(001)-oriented CsCaP₃O₉ surface [Pnma], from the bulk band edges / ML-r²SCAN / ionization energy 7.42 eV
TlAlGeS₃ [P2₁/m], substitutional Sb impurity at the Ge site / ML-r2SCAN with HSE06 band edges (remark: further charges may be stable) / transition level above valence band (+1/0) 0.74 eV
monolayer phosphorene supported on Pt (111) / ML-r2SCAN+rVV10 with HSE06 band edges (remark: this method failed a lab check) / electron barrier 0.37 eV
amorphous Si6Ga7Se87 / ML-r2SCAN+rVV10 (remark: a learned potential made the glass) / density 4.14 g/cm³
Si/Ge₀.₉₃₇₅Sn₀.₀₆₂₅ grown on GaAs(001) / ML-HSE06 + spin-orbit coupling (remark: this method failed a lab check) / electron barrier from the first layer into the second 0.64 eV
Sr2GeSi [P21/m], (100) surface / ML-r²SCAN / work function 2.12 eV
Ir₂Co₂NiRh₃ [P6̄m2] / ML-PBEsol / formation energy 0.03 eV per atom
F-43m ZnSe(110) on Ia-3 Ho2O3(110) / ML-r2SCAN+rVV10 with HSE06 band edges (remark: 4f levels left out) / valence offset (film less substrate) 2.00 eV
Mo₀.₂₇Y₀.₁₁B₀.₅N₀.₁₂ glass (1.770 g/cm3) / ML-r2SCAN+rVV10 (remark: a learned potential made the glass) / Young's modulus 163 GPa
Ba₃Sc₄O₉ [R3̄m], substitutional La impurity at the Ba site / ML-HSE06 (remark: further charges may be stable) / transition level above valence band (+1/0) 4.32 eV
IrSi₃/SiO₂ stack / ML-r²SCAN (remark: a learned potential made the glass; this method failed a lab check) / effective work function 4.26 eV
BiRhSe [P213], I on Se's site / ML-DD-RSH-CAM (remark: further charges may be stable) / transition level above valence band (+1/0) 0.61 eV
MgMn₃O₇ [R3̄], at 300 K / ML-r2SCAN+U / isotopically pure lattice thermal conductivity 35 W/(m K)
Sr₂CoIr₃Sb₄ [P4̄m2] / ML-r²SCAN / formation energy -0.54 eV per atom
(001)-oriented Ba₂Ag₃SnBi₄ surface [P4̄m2] / ML-r2SCAN+rVV10 / surface energy 0.63 J/m²
yttrium silicon oxynitride glass (Si/(Y+Si) = 0.2, N/(N+O) = 0.21) / ML-r2SCAN+rVV10 (remark: a learned potential made the glass) / Young's modulus 109 GPa
(001)-oriented K₂CaEuSb₂ surface [P4̄m2], from the bulk band edges / ML-HSE06 / ionization energy 2.59 eV
bilayer TaNi2TeSe / ML-r2SCAN+rVV10 (remark: this method failed a lab check) / work of separation 0.366 J/m²
Li₄MoO₅ [P1̄] / ML-r²SCAN / static dielectric constant 21.0
Co3Hg12IrPt4Rh12 [P1] / ML-r2SCAN+rVV10 / bulk modulus 160 GPa
Mg₀.₅₂La₀.₃₅Al₀.₁₃O₁.₂₄ glass / ML-r²SCAN (remark: a learned potential made the glass) / formation energy -3.12 eV/atom
crystalline MoZrC₂/Al₂O₃ stack / ML-r²SCAN (remark: a learned potential made the glass; this method failed a lab check) / effective work function 3.96 eV
amorphous In47Sn42Ga11 oxide / ML-r²SCAN (remark: a learned potential made the glass) / static dielectric constant 15.2
Tl2SrZr2O6 [I4/mmm] / ML-PBEsol / estimated band gap 1.90 eV
SrO (100) (Fm3̄m) covered by TiPtSn (110) (F4̄3m) / ML-r2SCAN+rVV10 (remark: this method failed a lab check) / work of separation 1.24 J/m²
Pnma Tl2BeF4(001) on F-43m SiGe(110) / ML-r2SCAN+rVV10 with HSE06 band edges / valence offset (film less substrate) -3.17 eV
Al₀.₆₃Zn₀.₂₉Si₀.₀₈O₁.₃₉₅ glass / ML-r2SCAN+rVV10 (remark: a learned potential made the glass) / density 3.62 g/cm³
Nb₄VSi₃ [I4/mcm] / ML-r²SCAN / estimated band gap 0.00 eV
La₀.₃₈Si₀.₃₄Ta₀.₂₈O₁.₉₅ glass / ML-r2SCAN+rVV10 (remark: a learned potential made the glass) / Young's modulus 77 GPa
ScB₂ (101̄1) (P6/mmm)/ScF₃ (110) (Pm3̄m), fit 2 / ML-r2SCAN+rVV10 with HSE06 band edges (remark: this method failed a lab check) / electron barrier 1.93 eV
Sr2MgZn [P21/m] / ML-r²SCAN / formation energy -0.10 eV per atom
titanium boron zinc oxynitride glass (B/(Ti+B+Zn) = 0.22, Zn/(Ti+B+Zn) = 0.12, N/(N+O) = 0.36) / ML-r2SCAN+rVV10 (remark: a learned potential made the glass) / formation energy -2.32 eV/atom